# Neural-network predictions for known or invented materials

Ba₄Sr₂Ta₃N₉ (P1̄, triclinic); ML-DFT (r2SCAN); IR intensity of the most intense mode 3435 km/mol
KSb₂O₆ (P321, trigonal); ML-DFT (r2SCAN); lowest-energy plasmon 0.9 eV